Surrogate-model predictions

{"formula": "SrTiN2 (001) (P4/nmm) grown on zirconium oxysulfide (100) (P213)", "xc": "estimated r2SCAN+rVV10", "ideal work of separation [J/m2]": 2.1}
{"formula": "palladium diantimonide (111) (Pa-3) grown on beryllium oxide (0001)A (P63mc)", "xc": "estimated r2SCAN+rVV10", "remark": "this method failed a lab check: work of separation", "ideal work of separation [J/m2]": 0.8}
{"formula": "niobium nitride (100) (Fm-3m) grown on zinc chloride (100) (Pna21)", "xc": "estimated r2SCAN+rVV10", "remark": "this method failed a lab check: work of separation", "ideal work of separation [J/m2]": 1}
{"formula": "Fd-3m LaPt2(100) on Fm-3m PbSe(100)", "xc": "estimated r2SCAN+rVV10", "remark": "this method failed a lab check: work of separation", "ideal work of separation [J/m2]": 1.4}
{"formula": "vanadium dihydride (110) (Fm-3m) grown on Sr2GeSe4 (100) (Ama2)", "xc": "estimated r2SCAN+rVV10", "remark": "this method failed a lab check: work of separation", "ideal work of separation [J/m2]": 0.8}
{"formula": "ThRh3 (100) (Pm-3m) grown on Ga2AsP (100) (P-4m2) [zincblende (110)]", "xc": "estimated r2SCAN+rVV10", "remark": "this method failed a lab check: work of separation", "ideal work of separation [J/m2]": 4.1}
{"formula": "tungsten mononitride (10-10) (P-6m2) grown on germanium (100) (Fd-3m)", "xc": "estimated r2SCAN+rVV10", "remark": "this method failed a lab check: work of separation", "ideal work of separation [J/m2]": 1.5}
{"formula": "nickel subsulfide (10-11) (R32) grown on PaAs2 (001) (P4/nmm)", "xc": "estimated r2SCAN+rVV10", "ideal work of separation [J/m2]": 1.9}
{"formula": "Ru5Si3 (010) (Pbam) grown on thulium oxysulfide (0001) (P-3m1)", "xc": "estimated r2SCAN+rVV10", "remark": "this method failed a lab check: work of separation", "ideal work of separation [J/m2]": 1.7}
{"formula": "N-ended ditantalum nitride (11−21) covered by titanium nitride (001)", "xc": "estimated r2SCAN+rVV10", "remark": "this method has passed no lab check, and failed one on pairs that react", "ideal work of separation [J/m2]": 1.7}
{"formula": "cadmium selenide (10-10) (P63mc) grown on Te2SO7 (010) (Pmn21)", "xc": "estimated r2SCAN+rVV10", "ideal work of separation [J/m2]": 0.2}
{"formula": "Fm-3m LaSe(100) on R-3m BaSiF6(10-10)", "xc": "estimated r2SCAN+rVV10", "remark": "this method failed a lab check: work of separation", "ideal work of separation [J/m2]": 0.5}
{"formula": "niobium pentoxide (100) (C2/c) grown on tin selenide (111) (Cmcm)", "xc": "estimated r2SCAN+rVV10", "ideal work of separation [J/m2]": 0.6}
{"formula": "P3121 GaAsO4(0001) on R-3 La4Ti3O12(0001)", "xc": "estimated r2SCAN+rVV10", "ideal work of separation [J/m2]": 2}
{"formula": "Nb3Au (100) (Pm-3n) grown on indium phosphate (011) (Cmcm)", "xc": "estimated r2SCAN+rVV10", "remark": "this method failed a lab check: work of separation", "ideal work of separation [J/m2]": 2.5}
{"formula": "Ru2Si (001) (Pnma) grown on Ba2NF (10-14) (R-3m)", "xc": "estimated r2SCAN+rVV10", "remark": "this method failed a lab check: work of separation", "ideal work of separation [J/m2]": 2.2}